CrPS (P21/c), (001) surface; ML-r2SCAN+rVV10; γ_surf 1.10 J/m2
monoclinic Sr2AlRhO6 (Cm), (010) surface plane; ML-DFT-r2SCAN; γ_surf 1.25 J/m2
CaFe2O4-type BaDy2S4, (001) surface plane; ML-r2SCAN+rVV10; γ_surf 0.82 J/m2
orthorhombic TiWSb (Pnma), (210) surface plane; ML-DFT-r2SCAN; γ_surf 1.03 J/m2